Task: estimate the ML-HSE06 + spin-orbit coupling result for the GaPSb (Sb content 25%)–AlAsSb (Sb content 43.75%) heterointerface, (001) orientation, at the in-plane lattice constant of InP (remark: this method failed a lab check).
Answer: VBO (GaP0.75Sb0.25 relative to AlAs0.5625Sb0.4375) 0.34 eV